Estimated by a model fitted to DFT

compound & method & remark & result \\
\hline
fcc Cu(100) covered by hexagonal MoC(10$\bar{1}$1) & estimated r²SCAN+rVV10 & - & work of separation (WoS) 3.1 J/m2 \\
monoclinic In$_2$Ge$_2$O$_7$(111) covered by orthorhombic Co$_2$Si(100) & estimated r²SCAN+rVV10 & this method failed a lab check: work of separation & work of separation (WoS) 2.3 J/m2 \\
NiAl(110)/Zr-terminated CaZrO$_3$(010) stack & estimated r²SCAN+rVV10 & this method failed a lab check: a work of adhesion's change between two substrates & interfacial cleavage energy 1.3 J/m2 \\
cubic Rb$_2$TeCl$_6$(111) covered by InSe(0001) [P$\bar{6}$m2] & estimated r²SCAN+rVV10 & - & work of separation (WoS) 0.2 J/m2 \\
ε-ZnO$_2$H$_2$(001) covered by rhombohedral GaF$_3$(01$\bar{1}$2) & estimated r²SCAN+rVV10 & - & work of separation (WoS) 1.8 J/m2 \\
tetragonal TaTe$_4$(100) covered by tetragonal WSi$_2$(001) & estimated r²SCAN+rVV10 & - & work of separation (WoS) 0.9 J/m2 \\
Pm-3m BaMoO3(100) on P-3m1 SrZn2P2(10-11) & estimated r²SCAN+rVV10 & this method failed a lab check: work of separation & work of separation (WoS) 1.5 J/m2 \\
cubic Nb$_3$Pt(111) covered by trigonal TiSe$_2$(0001) & estimated r²SCAN+rVV10 & - & work of separation (WoS) 2.6 J/m2 \\
orthorhombic Si$_2$CN$_4$(100) covered by C15 MgCu$_2$(111) & estimated r²SCAN+rVV10 & this method failed a lab check: work of separation & work of separation (WoS) 1.5 J/m2 \\
tetragonal BiOF(001) covered by β-Ta$_2$N(0001) & estimated r²SCAN+rVV10 & this method failed a lab check: work of separation & work of separation (WoS) 1.9 J/m2 \\
tetragonal MnGa(001) covered by cubic Nb$_3$Al$_2$C(100) & estimated r²SCAN+rVV10 & - & work of separation (WoS) 3.8 J/m2 \\
P63/mmc AuSn(0001) on I-42d AgAlTe2(101) & estimated r²SCAN+rVV10 & this method failed a lab check: work of separation & work of separation (WoS) 1.1 J/m2 \\
orthorhombic CaBr$_2$(110) covered by cubic TaN(100) & estimated r²SCAN+rVV10 & this method failed a lab check: work of separation & work of separation (WoS) 0.4 J/m2 \\
cubic TbHg(100) covered by hexagonal PtSb(10$\bar{1}$0) & estimated r²SCAN+rVV10 & - & work of separation (WoS) 2.7 J/m2 \\
P6/mmm NbB2(10-11) on Fm-3m BaF2(110) & estimated r²SCAN+rVV10 & this method failed a lab check: work of separation & work of separation (WoS) 0.9 J/m2 \\
orthorhombic LiC (011)/rhombohedral BaSnF₆ (10-10) junction & estimated r²SCAN+rVV10 & - & work of separation (WoS) 0.4 J/m2 \\